Surrogate-model predictions

{"compound": "ZnTe", "space_group": "F-43m", "system": "Ga on Te's site next to Zr on Zn's site", "method": "ML-predicted HSE06", "complex binding energy for E_F at the CBM (isolated defects minus complex) [eV]": 0.54}
{"compound": "diamond-cubic Ge", "space_group": "Fd-3m", "system": "B on Ge's site next to Zn on Ge's site", "method": "surrogate HSE06", "complex binding energy for B_Ge^{-1} + Zn_Ge^{-2} ⇌ (B_Ge-Zn_Ge)^{-3} (isolated defects minus complex) [eV]": -0.6}
{"compound": "α-Al2O3", "system": "Cu_i–Ni_i complex", "method": "ML-predicted HSE06", "complex binding energy for Cu_i^{+2} + Ni_i^{+2} ⇌ (Cu_i-Ni_i)^{+4} (isolated defects minus complex) [eV]": -1.19}
{"compound": "rhombohedral LaAlO3", "system": "interstitial sulfur (S_i) diffusion, 2+ charge state", "method": "ML-r2SCAN", "migration barrier [eV]": 1.64}
{"compound": "4H-SiC", "system": "Au_C–Cr_i complex", "method": "ML-estimated HSE06", "complex binding energy for Au_C^{0} + Cr_i^{+1} ⇌ (Au_C-Cr_i)^{+1} (isolated defects minus complex) [eV]": 1.96}
{"compound": "monoclinic HfO2", "space_group": "P21/c", "system": "interstitial Li next to interstitial N", "method": "ML-predicted HSE06", "complex binding energy for Li_i^{+1} + N_i^{-1} ⇌ (Li_i-N_i)^{0} (isolated defects minus complex) [eV]": 0.64}
{"compound": "α-quartz SiO2", "space_group": "P3221", "system": "Ge_Si–Y_Si complex", "method": "surrogate HSE06", "complex binding energy for Ge_Si^{0} + Y_Si^{+1} ⇌ (Ge_Si-Y_Si)^{+1} (isolated defects minus complex) [eV]": 0.28}
{"compound": "HfZrO4", "space_group": "Pc", "system": "Ag on Zr's site next to F on O's site, an ordered alloy", "method": "ML-predicted HSE06", "complex binding energy for Ag_Zr^{0} + F_O^{+1} ⇌ (Ag_Zr-F_O)^{+1} (isolated defects minus complex) [eV]": 0.56}
{"compound": "zinc-blende GaP", "space_group": "F-43m", "system": "C_P–Fe_Ga complex", "method": "surrogate HSE06", "complex binding energy for neutral pair from neutral constituents (isolated defects minus complex) [eV]": 0.24}
{"compound": "cubic Y2O3", "system": "As_O–As_O complex", "method": "ML-estimated HSE06", "remark": "shallow levels aren't counted", "(+4/+2) thermodynamic transition level above the valence band edge [eV]": 1.66}
{"compound": "zircon-type HfSiO4", "system": "interstitial tungsten (W_i) diffusion, 3+ charge state", "method": "ML-estimated r2SCAN", "migration barrier [eV]": 1.01}
{"compound": "rutile SnO2", "space_group": "P42/mnm", "system": "I_O–Mn_Sn complex", "method": "ML-HSE06", "complex binding energy for I_O^{+2} + Mn_Sn^{+2} ⇌ (I_O-Mn_Sn)^{+4} (isolated defects minus complex) [eV]": 0.07}